ML estimates for known or invented materials:

Task: estimate the ML-r²SCAN result for PdHfC2 [R-3m].
Answer: elastic constant (C13) 136 GPa